These calculated values have been blurred a little, so none is exact

bixbyite Sc2O3, complex of Mg at a Sc site and N on the O site by approximate HSE06 => binding energy (positive if they attract) (Mg_Sc(-1) + N_O(0) → Mg_Sc–N_O(-1)) -0.28 eV
zinc-blende GaAs, C on As's site next to Ga on As's site by approximate HSE06 => E(+1/0) − E_VBM 0.59 eV